Predictions of a model fitted to DFT for known or invented materials.

Compound  Method  ρ [g cm⁻³]
amorphous AlSiON (30.4 at.% Al, 11.8 at.% Si, 34.6 at.% O and 23.1 at.% N)  an ML model of a learned potential  2.93